Values estimated by a neural network for materials that may not exist.

AlAs<sub>0.5</sub>P<sub>0.375</sub>Sb<sub>0.125</sub>/InP heterojunction grown on GaAs(001) by ML-HSE06 with spin–orbit coupling (remark: this method failed a lab check) -> ΔE<sub>c</sub> (InP relative to AlAs<sub>0.5</sub>P<sub>0.375</sub>Sb<sub>0.125</sub>) -0.2 eV